Estimated by a model fitted to DFT

{"compound": "4H-silicon carbide", "system": "tin at the silicon position next to oxygen at the carbon position", "method": "surrogate HSE06", "E_b for neutral pair from neutral constituents (energy cost of separating the pair) [eV]": 1.14}
{"compound": "monoclinic HfO2", "space_group": "P21/c", "system": "Ti on Hf's site next to W on Hf's site", "method": "surrogate HSE06", "E_b for neutral pair from neutral constituents (energy cost of separating the pair) [eV]": 0.12}
{"compound": "theta-aluminum oxide", "system": "tantalum at the aluminum position next to silicon at the aluminum position", "method": "ML-estimated HSE06", "E_b for Si_Al[0] + Ta_Al[0] ⇌ (Si_Al-Ta_Al)[0] (energy cost of separating the pair) [eV]": 0.88}
{"compound": "β-silicon nitride", "system": "indium at the silicon position next to carbon at the silicon position", "method": "estimated HSE06", "E_b for Fermi level in the middle of the gap (energy cost of separating the pair) [eV]": 0.5}